Output of a DFT surrogate for real and hypothetical materials.

Q: What does ML-r²SCAN+U give for Ca5Cr3O12Br (space group P6_3, hexagonal)?
A: The phonon band centre is 346 cm⁻¹.

Task: estimate the ML-DFT-r2SCAN result for Zn12CoIr3Pt17 (space group Ibam, orthorhombic).
Answer: imaginary part of the interband dielectric function at 0.75 eV 68

Q: What does ML-DFT-r2SCAN give for AuCuAl2 (space group Cmcm, orthorhombic)?
A: The density ρ is 8.64 g/cc.

Q: What does ML-r²SCAN with HSE06 band edges give for a Co dopant on a Mg site (CoMg) in Cs4Mg3H10 (space group Cmce, orthorhombic) (remark: further charges may be stable)?
A: The E_CBM - E(0/-) is 0.93 eV.